Estimated by a model fitted to DFT

crystal  functional  remark  W_sep [J/m2]
Cu3Au-type NbIr3(110)/hexagonal YSi2(10-10) junction  ML-predicted r2SCAN+rVV10  -  4.82
cubic SnF3(111)/SiC(111)B (F-43m) junction  ML-predicted r2SCAN+rVV10  -  1.84
cubic ScSe(100)/cubic KZnF3(110) junction  ML-predicted r2SCAN+rVV10  this method failed a lab check: work of separation  1.32
chalcopyrite-type CuPN2(100)/cubic Cs2TeBr6(111) junction  ML-predicted r2SCAN+rVV10  -  0.46
fcc Cu(111)/α-Co2Si(101) junction  ML-predicted r2SCAN+rVV10  -  3.75
P4/nmm ZrSiS(001) on Cmcm ScGe(001)  ML-predicted r2SCAN+rVV10  -  1.02
orthorhombic Cr3C2(001)/orthorhombic ScGe(111) junction  ML-predicted r2SCAN+rVV10  -  3.41
cubic MgAu(110)/tetragonal TlInSe2(110) junction  ML-predicted r2SCAN+rVV10  this method failed a lab check: work of separation  0.96